Machine-learning estimates, not calculations

estimated HSE06 gives the Ga_W-V_S complex in bulk 2H-WS2 (remark: shallow levels aren't counted) a ε(-1/-2) measured down from the conduction band edge of 0.95 eV.
surrogate HSE06 gives a nearest-neighbor pair of Si on the C site and a Nb_C substitution in 4H-SiC (P63mc) (remark: shallow levels aren't counted) a depth of the +1/0 level below the CBM of 0.66 eV.
ML-estimated HSE06 gives a nearest-neighbor pair of substitutional Zn on the Ga sublattice and Na at a Ga site in α-GaN (remark: shallow levels aren't counted) a 0/-1 level below the conduction band minimum of 2.37 eV.
estimated HSE06 predicts that Si on the Hf sublattice and Ga substituting for Hf on neighbouring sites in hafnon (HfSiO4) (remark: shallow levels aren't counted) has a +1/0 thermodynamic level below the CBM of 6.54 eV.
ML-estimated HSE06 gives Hf on Al's site next to Li on Al's site in α-Al2O3 (remark: shallow levels aren't counted) a CBM-referenced depth of ε(0/-1) of 7.03 eV.
surrogate HSE06 gives the nearest-neighbour pair of one W atom in place of a host Si atom and a single Li atom replacing Si in orthorhombic Si2N2O (remark: shallow levels aren't counted) a E_C − ε(0/-1) of 4.36 eV.
estimated HSE06 gives the first-neighbour pair formed by a single O interstitial and P substituting for Hf in polar orthorhombic HfO2 (Pca21) (remark: shallow levels aren't counted) a transition level below conduction band (-3/-5) of 0.65 eV.
ML-HSE06 gives the nearest-neighbour pair of Ba substituting for C and the Mg-on-C substitution in cubic diamond (C) (remark: shallow levels aren't counted) an energy of the +2/+1 transition below the conduction band bottom of 4.65 eV.
ML-predicted HSE06 predicts that Cu at an interstitial site immediately neighbouring Te on the O sublattice in α-quartz SiO2 (P3221) (remark: shallow levels aren't counted) has a +1/-1 level below the conduction band minimum of 2.15 eV.
estimated HSE06 predicts that substitutional Na on the Sc site paired with the Sb_Sc substitutional defect at nearest-neighbour distance in bixbyite Sc2O3 (remark: shallow levels aren't counted) has a ε(0/-2) measured down from the conduction band edge of 1.76 eV.
surrogate HSE06 gives a single Mo atom replacing La as a nearest neighbour of the Sr-on-Al substitution in rhombohedral LaAlO3 (remark: shallow levels aren't counted) a transition level below conduction band (+3/+2) of 5.02 eV.
surrogate HSE06 gives P on N's site next to interstitial Fe in β-Si3N4 (remark: shallow levels aren't counted) a depth of the +1/0 level below the CBM of 2.63 eV.
ML-estimated HSE06 gives the 1NN complex of one Mn atom in place of a host Cd atom with Ge at a site normally held by Cd in zinc-blende CdTe (F-43m) (remark: shallow levels aren't counted) a CBM-referenced depth of ε(0/-1) of 0.2 eV.
ML-HSE06 gives a complex of Hf substituting for Ge and S substituting for O in rutile GeO2 (P42/mnm) (remark: shallow levels aren't counted) a CBM-referenced depth of ε(+6/+4) of 3.57 eV.
ML-estimated HSE06 gives the Hf_Ti-Mg_Ti complex in anatase (TiO2) (remark: shallow levels aren't counted) a +1/0 level below the conduction band minimum of 2.85 eV.
estimated HSE06 predicts that the Ga_La-O_i pair in hexagonal La2O3 (remark: shallow levels aren't counted) has a ε(0/-2) measured down from the conduction band edge of 3.29 eV.
ML-predicted HSE06 predicts that a B_Mg substitution next to Hf replacing a Mg atom in MgO (Fm-3m) (remark: shallow levels aren't counted) has a -1/-2 transition level relative to the CBM (downward) of 0.13 eV.
ML-HSE06 predicts that the nearest-neighbour configuration of substitutional Fe on the Ga site and a single Cu atom replacing Ga in zinc-blende GaSb (remark: shallow levels aren't counted) has a charge transition level (0/-1) below the conduction band minimum of 0.67 eV.
estimated HSE06 predicts that a nearest-neighbor pair of Na replacing a Ga atom and Ca on the Ga site in monoclinic Ga2O3 (remark: shallow levels aren't counted) has an energy of the +1/0 transition below the conduction band bottom of 3.52 eV.
ML-HSE06 predicts that Sr on Zr's site next to Ta on Hf's site in HfZrO4 (Pc) (an ordered alloy) (remark: shallow levels aren't counted) has a E_C − ε(+1/-1) of 4.48 eV.
ML-predicted HSE06 predicts that a single Te atom replacing Zn immediately neighbouring one Be atom in place of a host Zn atom in ZnTe (F-43m) (remark: shallow levels aren't counted) has a E_C − ε(+1/0) of 1.82 eV.
estimated HSE06 gives a complex of Be at a B site and Na in place of one B atom in cubic BN (remark: shallow levels aren't counted) a CBM-referenced depth of ε(+1/0) of 5.46 eV.
ML-HSE06 predicts that an extra, interstitial Mn atom next to a Si interstitial in c-Si (remark: shallow levels aren't counted) has a +1/0 level below the conduction band minimum of 0.23 eV.
estimated HSE06 gives Ca on Zn's site next to Ta on Zn's site in zinc-blende ZnSe (remark: shallow levels aren't counted) a depth of the +1/0 level below the CBM of 0.18 eV.